# ML estimates for real and hypothetical materials (not calculations)

crystal & symmetry & system & method & formation energy E$_f$ [eV] \\
\hline
Cu2Sc3HfS8 & Pmna & neutral Hf vacancy, Hf-rich & ML-DFT (r2SCAN) & 7.93 \\